Estimates, from a fitted model

# ML-estimated thermal conductivity [W/(m K)]; ML-estimated bulk modulus [GPa]; ML-estimated highest phonon frequency [cm^-1]; ML-estimated Debye temperature [K]
CaNi(CS$_{3}$)$_{2}$ | 2.26 37.1 1119 303
SrZr$_{0.9}$Hf$_{0.1}$Se$_{3}$ | 0.84 60 262 240
N$_{3}$SiTa | 12.5 175 1098 531
CaLa$_{2}$Si$_{2}$O$_{8}$ | 2.35 119 960 485
GaSnTe3 | 0.74 30.2 241 165
monoclinic Y$_{3}$TeSe$_{2}$ (C2/c, #15) | 12.9 78 221 235
ZnTe$_{0.9}$O$_{0.1}$ | 3.52 55 312 229
NaLiN2O4 | 1.86 24.0 1375 327
K$_{3}$InAs$_{2}$ | 1.27 20.7 215 193
tetragonal ZnCdSi$_{2}$Sb$_{4}$ (I$\bar{4}$, #82) | 4.49 57 344 248
CsClO | 0.62 14.0 754 133
Er$_{0.19}$Gd$_{0.81}$Rh$_{3}$ | 18.3 163 249 267
Rb$_{4}$LuBi$_{9}$Se$_{17}$ | 0.498 30.3 181 156
Na$_{5}$La$_{4}$Al$_{4}$GaO$_{16}$ | 1.86 105 784 456
LiBiSO | 1.42 57 537 245
GdBS$_{2}$O | 2.27 63 1259 293
TlBiO$_{2}$ | 1.86 27.7 498 157
Zr0.2Ti0.8C | 34.1 233 673 850
K$_{3}$Ga$_{3}$Pb$_{2}$F$_{16}$ | 1.22 42.5 530 282
LaCoSeO | 2.55 75 446 257
CdSnSb2 | 3.41 47.9 190 197
Sc$_{0.3}$Yb$_{1.7}$Si$_{2}$O$_{7}$ | 4.00 153 1042 508
AsH$_{12}$C$_{4}$Cl | 2.12 8.4 3198 238
Ti$_{3}$Ni$_{4}$F$_{20}$ | 2.89 25.3 670 408